## Sm₃Sb₅O₁₂ [I4̄3m]
ML-r2SCAN results
centroid of the phonon DOS: 303 cm⁻¹

## Pd₃Ta [Pm3̄m]
ML-r2SCAN results
centroid of the phonon DOS: 136 cm⁻¹

## Ba3(BiO3)P [P63/mmc]
ML-r2SCAN results
centroid of the phonon DOS: 191 cm⁻¹

## Ir₃YB₂ [P6/mmm]
ML-r2SCAN results
centroid of the phonon DOS: 238 cm⁻¹

## Bi₂RhSr₆ [P6̄2m]
ML-r2SCAN results
centroid of the phonon DOS: 84 cm⁻¹

## K₂SrCuN₆O₁₂ [Fmmm]
ML-r2SCAN results
centroid of the phonon DOS: 444 cm⁻¹

## B₄RhO₆ [R3̄c]
ML-r2SCAN results
centroid of the phonon DOS: 640 cm⁻¹

## Ta₂Mn₄O₉ [P3̄c1]
ML-r2SCAN+U results
centroid of the phonon DOS: 332 cm⁻¹

## Fr₂Te₅ [Cmcm]
ML-r2SCAN+rVV10 results
centroid of the phonon DOS: 74.0 cm⁻¹

## PtSiS₃ [C2/m]
ML-r2SCAN+rVV10 results
centroid of the phonon DOS: 282 cm⁻¹

## Ba₂SiTe₂Zn₂ [P2₁/m]
ML-r2SCAN+rVV10 results
centroid of the phonon DOS: 119 cm⁻¹

## Ru2CrSb [F-43m]
ML-r2SCAN results
centroid of the phonon DOS: 173 cm⁻¹

## ThBa₂Se₄ [Pbam]
ML-r2SCAN+rVV10 results
centroid of the phonon DOS: 109 cm⁻¹

## Ca₂BaSbN [P4/mmm]
ML-r2SCAN results
centroid of the phonon DOS: 167 cm⁻¹

## ordered Cd₀.₅Hg₀.₅In₂S₄ [P2/c]
ML-r2SCAN results
centroid of the phonon DOS: 178 cm⁻¹

## Cu₃RbF₇ [C2/c]
ML-r2SCAN results
centroid of the phonon DOS: 244 cm⁻¹

## Ta₄B₆N₁₂S [I4̄3m]
ML-r2SCAN results
centroid of the phonon DOS: 601 cm⁻¹

## MnNiAc₂O₆ [Fm3̄m]
ML-r2SCAN+U results
centroid of the phonon DOS: 313 cm⁻¹

## Fe₅Sr₆O₁₅ [P1]
ML-r2SCAN+U results
centroid of the phonon DOS: 307 cm⁻¹

## WY₄N₄ [P4/nmm]
ML-r2SCAN results
centroid of the phonon DOS: 290 cm⁻¹

## GaIn2Te3 [C2/m]
ML-r2SCAN+rVV10 results
centroid of the phonon DOS: 112 cm⁻¹

## Ag₃Ti [Pm3̄m]
ML-r2SCAN results
centroid of the phonon DOS: 127 cm⁻¹

## TaCrScO₆ [P4₂nm]
ML-r2SCAN+U results
centroid of the phonon DOS: 376 cm⁻¹

## Bi₂EuO₄F [P4/mmm]
ML-r2SCAN results
centroid of the phonon DOS: 256 cm⁻¹